These calculated values have been blurred a little, so none is exact.

Approximate HSE06 + spin-orbit coupling predicts the electron SBH shift for the B-doped a-Ti₀.₅₀(Si,Ge)0.50/Si₀.₅Ge₀.₅ contact (sample 13, dopant on Ge site 3 in plane 3, with 3 Ge and 1 Si neighbors) to be about 0.4 eV.
We report the approximate r2SCAN (VASP, relaxed) electron SBH shift for Al for Si in the film (site 1, with 2 Ti and 4 Si as neighbours) at a contact of amorphous Ti0.50Si0.50 on Si, sample 6 as about 0.2 eV.
Entry for the Se-doped a-Ti₀.₃₃(Si,Ge)0.67/Si₀.₅Ge₀.₅ contact (sample 4, dopant on Ge site 3 in plane 4, with 1 Ge and 3 Si neighbors): approximate HSE06 (VASP, unrelaxed, k points: 4) electron SBH shift = about -0.50 eV.
If you need the electron SBH shift for B for Si in plane 1 (site 1, with 2 Ti and 3 Si as neighbours) at a contact of amorphous Ti0.50Si0.50 on Si, sample 15, approximate r2SCAN (Ansatz, on VASP's structure) gives about -0.07 eV.
System: carbon incorporated in the film on the silicon site surrounded by 4 titanium and 4 silicon atoms (site 10) in sample 3 of silicon contacted with amorphous Ti₀.₃₃Si₀.₆₇; functional: approximate r2SCAN (VASP, relaxed); electron SBH shift: -0.2 eV.
Question: For Ga for Ge in plane 4 (site 3, with 1 Ge and 3 Si as neighbours) at a contact of amorphous Ti0.50(Si,Ge)0.50 on Si0.5Ge0.5, sample 4, what is the electron SBH shift in approximate r2SCAN (Ansatz, unrelaxed, k points: 2)? Answer: 0.5 eV.
Applied to substitutional B on Si site 1 of plane 1, with 4 Si nearest neighbors, in sample 3 of an amorphous Ni₀.₅₀Si₀.₅₀ contact to Si, approximate HSE06 (Ansatz, unrelaxed, k points: 3) gives the electron SBH shift as 0.21 eV.
At the approximate HSE06 + spin-orbit coupling level, the electron SBH shift for selenium incorporated in the film on the silicon site surrounded by 5 titanium and 1 silicon atoms (site 9) in sample 10 of silicon contacted with amorphous Ti₀.₅₀Si₀.₅₀ is 0.15 eV.
The electron SBH shift for the P-doped a-Ti₀.₅₀(Si,Ge)0.50/Si₀.₅Ge₀.₅ interface (sample 3, dopant on Si site 1 in layer 1, coordination 1 Ti + 1 Ge + 2 Si), according to approximate r2SCAN (VASP, unrelaxed, k points: 2), is about -0.29 eV.
Next is Si-site Sb at the junction of amorphous Co₀.₅₀Si₀.₅₀ with Si (sample no. 2, layer 1, site no. 3, local environment: 4 Co, 2 Si), where approximate HSE06 (Ansatz, unrelaxed, k points: 2, spin: True, spin orbit: False) puts the electron SBH shift at -0.03 eV.
The approximate r2SCAN (VASP, relaxed) data give the electron SBH shift for interstitial Ga in the amorphous film of an a-Ti₀.₅₀(Si,Ge)0.50/Si₀.₅Ge₀.₅ contact (site 3, 2 Ge and 2 Si neighbors, sample 11) as -0.03 eV.
For As substituting for Si in atomic plane 1 of the interface between amorphous Ti₀.₅₀(Si,Ge)0.50 and Si₀.₅Ge₀.₅ (site 2, coordinated by 2 Ge and 2 Si, sample 11), the electron SBH shift at the approximate r2SCAN (VASP, relaxed) level of theory is about -0.5 eV.
The electron SBH shift for gallium incorporated in the film on the silicon site surrounded by 7 titanium and 3 silicon atoms (site 7) in sample 6 of silicon contacted with amorphous Ti₀.₅₀Si₀.₅₀, according to approximate r2SCAN (VASP, unrelaxed, k points: 4), is 0.1 eV.
Entry for Si-site In at the junction of amorphous Hf₀.₅₀Si₀.₅₀ with Si (sample no. 3, layer 2, site no. 4, local environment: 2 Hf, 4 Si): approximate r2SCAN (VASP, relaxed, force limit: 0.01, spin orbit: False) electron SBH shift = 0.1 eV.
Our approximate HSE06 + spin-orbit coupling estimate of the electron SBH shift for In substituting for Si in atomic plane 4 of the interface between amorphous Ti₀.₅₀(Si,Ge)0.50 and Si₀.₅Ge₀.₅ (site 1, coordinated by 2 Ge and 2 Si, sample 17) is about 0.8 eV.
